Estimates for ideal, clean interfaces

With surrogate r2SCAN+rVV10, we obtain for hexagonal Co (0001) on top of Ni2Ge (101) an ideal work of separation (W_sep) of 3.7 J/m². Calculations on Pnma LaLuO3(001) on Pnma CaZrO3(010) with surrogate r2SCAN+rVV10 yield an ideal work of separation (W_sep) of 1.6 J/m². With surrogate r2SCAN+rVV10, we obtain for Co2AlSi2 (11-20) on top of monoclinic Ga2O3 (100) (remark: this method failed a lab check: work of separation) an ideal work of separation (W_sep) of 0.6 J/m². With surrogate r2SCAN+rVV10, we obtain for Pnma SrRuO3(010) on Pm-3m FeNi3(100) an ideal work of separation (W_sep) of 3.5 J/m². Calculations on the N-terminated Ti3AlN (111)/W (110) interface with surrogate r2SCAN+rVV10 (remark: this method has passed no lab check, and failed one on pairs that react) yield a separation work of 4.8 J/m². Calculations on Pnma Sb2Se3(100) on Fm-3m Na2Se(110) with surrogate r2SCAN+rVV10 yield an ideal work of separation (W_sep) of 0.3 J/m². Calculations on Pm-3m NbRh3(110) on Fm-3m HfN(100) with surrogate r2SCAN+rVV10 yield an ideal work of separation (W_sep) of 3.5 J/m². Calculations on GaP (110) on top of SnSb2Te4 (0001) with surrogate r2SCAN+rVV10 yield an ideal work of separation (W_sep) of 0.3 J/m². With surrogate r2SCAN+rVV10, we obtain for Zr (0001) on top of CoAsS (120) (remark: this method failed a lab check: work of separation) an ideal work of separation (W_sep) of 3.8 J/m². With surrogate r2SCAN+rVV10, we obtain for Ni3N (10-11) on top of Sn (101) an ideal work of separation (W_sep) of 3.3 J/m². Calculations on P63/mmc C(0001) on P6/mmm ScB2(10-11) with surrogate r2SCAN+rVV10 yield an ideal work of separation (W_sep) of 0.6 J/m². With surrogate r2SCAN+rVV10, we obtain for Fm-3m Rh(100) on Cmcm CrB(111) an ideal work of separation (W_sep) of 5.1 J/m². Calculations on I4/mmm BaO2(001) on P-421m BaTe3(001) with surrogate r2SCAN+rVV10 yield an ideal work of separation (W_sep) of 0.2 J/m². Calculations on NaInSe2 (10-14) on top of InP (110) with surrogate r2SCAN+rVV10 yield an ideal work of separation (W_sep) of 0.6 J/m². With surrogate r2SCAN+rVV10, we obtain for Ni (111) on top of InP (111)A (remark: this method failed a lab check: work of separation) an ideal work of separation (W_sep) of 2.6 J/m². Calculations on Pnma Ca2GeO4(101) on F-43m LuNiSb(110) with surrogate r2SCAN+rVV10 yield an ideal work of separation (W_sep) of 1.6 J/m². With surrogate r2SCAN+rVV10, we obtain for P63/mmc Tc(10-10) on Pm-3m MgPd(100) an ideal work of separation (W_sep) of 3.5 J/m². Calculations on Ir3Si (110) on top of NiAs (10-11) with surrogate r2SCAN+rVV10 yield an ideal work of separation (W_sep) of 3.8 J/m². With surrogate r2SCAN+rVV10, we obtain for Y2O3 (110) on top of ScTaO4 (110) an ideal work of separation (W_sep) of 2.8 J/m². With surrogate r2SCAN+rVV10, we obtain for Cu (110) on top of InSbS3 (001) (remark: this method failed a lab check: work of separation) an ideal work of separation (W_sep) of 1.5 J/m². Calculations on Pm-3m YZn(111) on P63/mmc Mg(0001) with surrogate r2SCAN+rVV10 yield an ideal work of separation (W_sep) of 2 J/m². With surrogate r2SCAN+rVV10, we obtain for LaCd (110) on top of ZnSnF6 (01-12) (remark: this method failed a lab check: work of separation) an ideal work of separation (W_sep) of 3.6 J/m². Calculations on Sn (100) on top of HfS2 (0001) with surrogate r2SCAN+rVV10 (remark: this method failed a lab check: work of separation) yield an ideal work of separation (W_sep) of 0.5 J/m². Calculations on Pd2Si (11-21) on top of ScAl3 (111) with surrogate r2SCAN+rVV10 yield an ideal work of separation (W_sep) of 2.9 J/m².